Estimates from a network trained on simulations for known or invented materials:

With ML-r2SCAN+rVV10, we obtain for AgTaO$_{7}$Se$_{2}$ (space group P1) an electron effective mass of 1.68 m₀.
With ML-DFT-r2SCAN, we obtain for hexagonal SrGeSi3O9 (space group P-6c2, #188) (T = 300 K) a k$_{L}$ (no isotope scattering) of 4.5 W/m-K.
With ML-DFT-r2SCAN, we obtain for Ag3ScGeO5 (space group C2/m) an electron effective mass of 0.48 m₀.
With an ML model of a dielectric-dependent hybrid with spin–orbit coupling, we obtain for the NaTa$_{0.75}$Sb$_{0.25}$O$_{3}$/YInO$_{3}$ heterojunction, (001) orientation, at the in-plane lattice constant of SrTiO$_{3}$ (remark: this method failed a lab check) a CBO (YInO$_{3}$ relative to NaTa$_{0.75}$Sb$_{0.25}$O$_{3}$) of 0.85 eV.